Machine-learning estimates, not calculations

| crystal | theory | remark | W_sep [J m⁻²] |
|---|---|---|---|
| 6H SiC(0001)A on P63/mmc K3Sb(0001) | surrogate r²SCAN+rVV10 | - | 1.18 |
| Ca(001)/LaScO3(010) | surrogate r²SCAN+rVV10 | this method failed a lab check: a work of adhesion's change between two substrates | 1.72 |